Predictions of a model fitted to DFT for materials that may not exist.

amorphous As33W30Ge27Ga10
functional: ML-r2SCAN+rVV10
remark: a learned potential made the glass
Young's modulus: 91 GPa

amorphous W74La26
functional: ML-r²SCAN
remark: a learned potential made the glass; the modulus is about 15% above a fully relaxed glass's
Young's modulus: 81 GPa

amorphous Fe68Ti32 oxide
functional: ML-r2SCAN+rVV10
remark: a learned potential made the glass
Young's modulus: 108 GPa

amorphous Si62C32Se6 (2.543 g/cc)
functional: ML-r2SCAN+rVV10
remark: a learned potential made the glass
Young's modulus: 169 GPa

amorphous Si44Mg32Al24 oxide
functional: ML-r2SCAN+rVV10
remark: a learned potential made the glass
Young's modulus: 98 GPa

amorphous B2O3-SiO2-Li2O (molar ratio 50.4:40:9.6)
functional: ML-r2SCAN+rVV10
remark: a learned potential made the glass
Young's modulus: 38.5 GPa

amorphous Sc64Si23H13 at 2.324 g/cm³
functional: ML-r2SCAN+rVV10
remark: a learned potential made the glass
Young's modulus: 88 GPa

amorphous Hf76Si24 oxynitride with 16% N
functional: ML-r2SCAN+rVV10
remark: a learned potential made the glass
Young's modulus: 138 GPa

amorphous Te48Ag23Ge19Si10
functional: ML-r2SCAN+rVV10
remark: a learned potential made the glass
Young's modulus: 33.5 GPa

amorphous HfO2-SiO2-MgO-Al2O3 (molar ratio 56.1:28.6:13.3:2)
functional: ML-r2SCAN+rVV10
remark: a learned potential made the glass
Young's modulus: 120 GPa

amorphous Zr39Ge33As28
functional: ML-r2SCAN+rVV10
remark: a learned potential made the glass
Young's modulus: 89 GPa

amorphous SiO2-HfO2 (27 mol% HfO2, balance SiO2)
functional: ML-r2SCAN+rVV10
remark: a learned potential made the glass
Young's modulus: 72 GPa

amorphous Si0.72Ca0.28O0.77N0.63
functional: ML-r2SCAN+rVV10
remark: a learned potential made the glass
Young's modulus: 118 GPa

amorphous Sc2O3-P2O5-Al2O3 (molar ratio 54:24:22)
functional: ML-r2SCAN+rVV10
remark: a learned potential made the glass
Young's modulus: 106 GPa

amorphous Ge50Sb7P6Se37
functional: ML-r2SCAN+rVV10
remark: a learned potential made the glass
Young's modulus: 38.5 GPa

amorphous Zr55Fe29Y9Hf7 oxide
functional: ML-r2SCAN+rVV10
remark: a learned potential made the glass
Young's modulus: 127 GPa

amorphous Te44Al41Ir15 oxide
functional: ML-r2SCAN+rVV10
remark: a learned potential made the glass
Young's modulus: 69 GPa

amorphous Ge20Se35S45
functional: ML-r2SCAN+rVV10
remark: a learned potential made the glass
Young's modulus: 11.9 GPa

amorphous Si42Te33Ge25
functional: ML-r2SCAN+rVV10
remark: a learned potential made the glass
Young's modulus: 48.5 GPa

amorphous Si36Na33N31 oxide
functional: ML-r2SCAN+rVV10
remark: a learned potential made the glass
Young's modulus: 41.4 GPa

amorphous TiO2-WO3-B2O3 (molar ratio 44.7:43.6:11.7)
functional: ML-r2SCAN+rVV10
remark: a learned potential made the glass
Young's modulus: 53 GPa

amorphous Ni56Fe32B12
functional: ML-r²SCAN
remark: a learned potential made the glass; the modulus is about 15% above a fully relaxed glass's
Young's modulus: 136 GPa

amorphous Ca59Si24Al17 oxide
functional: ML-r2SCAN+rVV10
remark: a learned potential made the glass
Young's modulus: 79 GPa

amorphous La2O3-Bi2O3-TiO2-Y2O3 (molar ratio 33.3:18.7:37.4:10.6)
functional: ML-r2SCAN+rVV10
remark: a learned potential made the glass
Young's modulus: 76 GPa